Estimates for ideal, clean interfaces

Compound  Method  Remark  W<sub>sep</sub> [J/m^2]
LaAlO<sub>3</sub>(0001) [R-3c] on top of PbSb<sub>2</sub>O<sub>6</sub>(11-20) [P-31m]  ML-estimated r2SCAN+rVV10  -  2.08
P-3m1 MgBr2(0001) on P42/mnm SnO2(110)  ML-estimated r2SCAN+rVV10  -  0.27
BiF<sub>3</sub>(010) [Pnma] on top of Bi<sub>2</sub>O<sub>3</sub>(010) [P2<sub>1</sub>/c]  ML-estimated r2SCAN+rVV10  -  0.38
Ir(001)/YSi(010) interface  ML-estimated r2SCAN+rVV10  this method has passed no lab check, and failed one on pairs that react  4.02
Ag(111) [Fm-3m] on top of YNiBi(110) [F-43m]  ML-estimated r2SCAN+rVV10  this method failed a lab check: work of separation  1.69
I4/mcm KInTe2(110) on P42/mnm MgH2(101)  ML-estimated r2SCAN+rVV10  -  0.46
La(111)/VC(001) interface  ML-estimated r2SCAN+rVV10  this method has passed no lab check, and failed one on pairs that react  2.49
FeAs<sub>2</sub>(010) [Pnnm] on top of InF<sub>3</sub>(0001) [R-3c]  ML-estimated r2SCAN+rVV10  -  0.32
CoSn(10-10) [P6/mmm] on top of V<sub>2</sub>B<sub>3</sub>(010) [Cmcm]  ML-estimated r2SCAN+rVV10  -  3.78
TaRuSb(110) [F-43m] on top of HgF<sub>2</sub>(111) [Fm-3m]  ML-estimated r2SCAN+rVV10  -  2.76
I-42d AgInSe2(103) on C2/m AlNbO4(001)  ML-estimated r2SCAN+rVV10  -  0.26
MnPt(101) [P4/mmm] on top of TiO<sub>2</sub>(101) [P4<sub>2</sub>/mnm]  ML-estimated r2SCAN+rVV10  this method failed a lab check: work of separation  1.78
Na(110)/N-terminated Ta<sub>2</sub>N(0001) interface  ML-estimated r2SCAN+rVV10  this method has passed no lab check, and failed one on pairs that react  1.41
Mg(0001) on WC-ended W2C(110) (ζ-Fe2N structure)  ML-estimated r2SCAN+rVV10  this method has passed no lab check, and failed one on pairs that react  2.83
Fm-3m Ir(111) on P63/mmc PdTe(10-10)  ML-estimated r2SCAN+rVV10  -  2.33
ZrGe(001) [Pnma] on top of ZrW<sub>2</sub>(110) [Fd-3m]  ML-estimated r2SCAN+rVV10  -  3.18
PtS(110) [P4<sub>2</sub>/mmc] on top of Ba<sub>3</sub>P<sub>4</sub>(010) [Fdd2]  ML-estimated r2SCAN+rVV10  -  1.49
TmAu(110) [Pm-3m] on top of YPt<sub>3</sub>(111) [Pm-3m]  ML-estimated r2SCAN+rVV10  -  3.34
ThN(100) [Fm-3m] on top of Cu<sub>3</sub>Sn(100) [Pmmn]  ML-estimated r2SCAN+rVV10  -  2.13
Fd-3m LaRu2(100) on I4/mcm TiSb2(101)  ML-estimated r2SCAN+rVV10  -  2.72
CuAu<sub>3</sub>(110) [Pm-3m] on top of NiAl(110) [Pm-3m]  ML-estimated r2SCAN+rVV10  -  3
Im-3m Nb(110) on Fm-3m Li3Sb(111)  ML-estimated r2SCAN+rVV10  this method failed a lab check: work of separation  1.25
ZrNi<sub>3</sub>(10-10) [P6<sub>3</sub>/mmc] on top of YSi(001) [Cmcm]  ML-estimated r2SCAN+rVV10  -  3.27
PrMg<sub>2</sub>(111) [Fd-3m] on top of NdHg(111) [Pm-3m]  ML-estimated r2SCAN+rVV10  -  1.9
F-43m TaRuSb(110) on Fmmm Rb2P3(111)  ML-estimated r2SCAN+rVV10  -  1.63
Fm-3m Al(100) on P-3m1 Ag2BaS2(0001)  ML-estimated r2SCAN+rVV10  this method failed a lab check: work of separation  1.18
Hf(0001) [P6<sub>3</sub>/mmc] on top of TaB<sub>2</sub>(10-12) [P6/mmm]  ML-estimated r2SCAN+rVV10  -  4.54
Pm-3m Mg3NF3(100) on F-43m InAs(100)  ML-estimated r2SCAN+rVV10  -  0.92
TiTc(111) [Pm-3m] on top of Li<sub>3</sub>P(10-10) [P6<sub>3</sub>/mmc]  ML-estimated r2SCAN+rVV10  this method failed a lab check: work of separation  2.38
Sr(001) on Na2O(110) (antifluorite structure)  ML-estimated r2SCAN+rVV10  this method failed a lab check: a work of adhesion's change between two substrates  0.98
Cs<sub>2</sub>GeF<sub>6</sub>(110) [Fm-3m] on top of TbN(100) [Fm-3m]  ML-estimated r2SCAN+rVV10  -  0.51
Fm-3m NbN(100) on Pmmn Cu3Ge(001)  ML-estimated r2SCAN+rVV10  -  1.67